Surrogate-model predictions

Crystal; Method; Remark; Work of separation [J/m²]
P-3m1 CaZn2As2(0001) on Fm-3m K2PdCl6(111); ML-predicted r2SCAN+rVV10; -; 0.87
rhombohedral MoS2(0001) with a TaB2(10-11) overlayer; ML-predicted r2SCAN+rVV10; this method failed a lab check: work of separation; 0.48